Surrogate-model predictions

Q: What does estimated r²SCAN+rVV10 give for Pt<sub>3</sub>Ge<sub>2</sub> (001) covered by platinum (111)?
A: The work of separation is 2.83 J m-2.

Q: What does estimated r²SCAN+rVV10 give for copper diselenide (001) covered by TaNi<sub>3</sub> (001)?
A: The work of separation is 2.9 J m-2.

Task: estimate the estimated r²SCAN+rVV10 result for NdGa<sub>2</sub> (10-11) covered by tetragonal yttrium disilicide (001).
Answer: work of separation 1.96 J m-2

Task: estimate the estimated r²SCAN+rVV10 result for germanium selenide (100) covered by Ba<sub>3</sub>P<sub>4</sub> (010).
Answer: work of separation 0.57 J m-2